Estimated by a model fitted to DFT

Crystal & Symmetry & Case & Method & Result \\
\hline
α-Al2O3 & R-3c & Li on Al's site next to Si on Al's site & ML-HSE06 & E_bind for n-type limit, EF = Ec (positive if bound) -0.91 eV \\
HfO2 & Pca21 & As on O's site next to La on Hf's site & surrogate HSE06 & E_bind for (As_{O}-La_{Hf})⁺² from As_{O}⁺³ + La_{Hf}⁻¹ (positive if bound) 1.03 eV \\
4H-SiC & - & pair made of Li at an interstitial site and Li at an interstitial site & ML-estimated HSE06 & E_bind for (Liᵢ-Liᵢ)⁺² from Liᵢ⁺¹ + Liᵢ⁺¹ (positive if bound) -0.1 eV \\